Rough figures, taken from calculations and perturbed at random.

The approximate r2SCAN+rVV10 with HSE06 band edges prediction for the ΔE_v (film relative to the substrate) of InGaAs2(100) [P-4m2] [zincblende (110)] on CaSnO3(001) [Pnma] is about 3.8 eV.
For reference, the approximate DFT-HSE06 E_bind for neutral defects (positive means attraction) for the (Hf(In)–O(i)) defect complex in IGZO (#10, long-range-ordered alloy) is 1.0 eV.
The approximate DFT-r2SCAN binding energy of the solute-vacancy pair (positive when bound) for diffusion of the Co(Ru)-V(Ru) complex in ruthenium is about 0.05 eV.
The approximate r2SCAN+rVV10 with HSE06 band edges value of the ΔE_v (film relative to the substrate) for I-42m Ag2ZnSnS4(110) on I-4 ZnAl2Te4(100) is about -0.2 eV.
